Rough figures, taken from calculations and perturbed at random

Task: estimate the approximate HSE06 result for interstitial gallium beside an indium atom occupying a gallium site in β-Ga2O3.
Answer: binding energy for all-neutral constituents 0.28 eV

Task: estimate the approximate HSE06 result for a single In atom replacing Si as a nearest neighbour of the Ge-on-Si substitution in silicon (remark: Ge_Si–In_Si(0) may not be converged).
Answer: association energy for Ge_Si(0) + In_Si(0) → Ge_Si–In_Si(0) 0.36 eV